Surrogate-model predictions

* LaYO$_{3}$ (100) (Pnma)/SrS$_{2}$ (112) (I4/mcm) interface: estimated r2SCAN+rVV10 work of separation 1.4 J m⁻²
* Sr$_{2}$Nb$_{5}$O$_{9}$ (001) (P4/mmm)/Mo$_{3}$Ga (110) (Pm$\bar{3}$n) interface: estimated r2SCAN+rVV10 work of separation 2.6 J m⁻²
* P63/mcm Y5Ge3(0001) on F-43m ZnTe(111)A: estimated r2SCAN+rVV10 (remark: this method failed a lab check: work of separation) work of separation 1.9 J m⁻²
* LiPb (11$\bar{2}$0) (R$\bar{3}$m)/KZnF$_{3}$ (110) (Pm$\bar{3}$m) interface: estimated r2SCAN+rVV10 (remark: this method failed a lab check: work of separation) work of separation 0.7 J m⁻²
* TaN-terminated ε-TaN-type TaN (11$\bar{2}$1) covered by Pt (111): estimated r2SCAN+rVV10 (remark: this method has passed no lab check, and failed one on pairs that react) work of separation 3.8 J m⁻²
* W (111) (Im$\bar{3}$m)/Pt$_{2}$Si$_{3}$ (0001) (P6$_{3}$/mmc) interface: estimated r2SCAN+rVV10 work of separation 4.3 J m⁻²
* C (100) (Fd$\bar{3}$m)/SrAl$_{4}$O$_{7}$ (001) (C2/c) interface: estimated r2SCAN+rVV10 work of separation 2.5 J m⁻²
* ZnS (10$\bar{1}$0) (P6$_{3}$mc)/Bi$_{2}$OS$_{2}$ (001) (P4/nmm) interface: estimated r2SCAN+rVV10 work of separation 0.5 J m⁻²
* TmTl (111) (Pm$\bar{3}$m)/WS$_{2}$ (0001) (P6$_{3}$/mmc) interface: estimated r2SCAN+rVV10 (remark: this method failed a lab check: work of separation) work of separation 1.3 J m⁻²
* Pm-3m LuMg(100) on Fdd2 Sr3As4(110): estimated r2SCAN+rVV10 (remark: this method failed a lab check: work of separation) work of separation 2.7 J m⁻²
* NdCd (100) (Pm$\bar{3}$m)/CuGaS$_{2}$ (110) (I$\bar{4}$2d) interface: estimated r2SCAN+rVV10 (remark: this method failed a lab check: work of separation) work of separation 2.2 J m⁻²
* WSi$_{2}$ (001) covered by Ni (001): estimated r2SCAN+rVV10 (remark: this method has passed no lab check, and failed one on pairs that react) work of separation 4.9 J m⁻²